Throughout this document, values are a machine-learned model's estimates of what the named functional would produce, not calculations or measurements. Some random noise has been added.

Modelling Sn(100) on KCl(001) (rock salt structure) with 6.9 O atoms per square nanometre between them (remark: this method failed a lab check: a work of adhesion's change between two substrates) with estimated r2SCAN+rVV10, one finds that the relaxed separation work is about 0.3 J/m².
Within estimated r2SCAN, the relaxed separation work (lower of the values for leaving the impurity on the film or on the substrate) for AgMg(110) deposited over O at 0.88 monolayer coverage on CuAl2-type W2B(101) (remark: not checked against measurements) comes to 2.4 J/m2.
For substitutional Mg at the interface that Si(111) forms with BeAu (remark: an idealized interface), estimated r2SCAN gives the energy of segregation (dopant at the optimal interface site minus dopant in the semiconductor) as about -2.1 eV.
The estimated r2SCAN value of the dopant segregation energy for Cl at an interstitial site at the interface of amorphous In0.8Nb0.2O1.7 on Si(001) (remark: an idealized interface; a learned potential made the glass) is -4.3 eV.
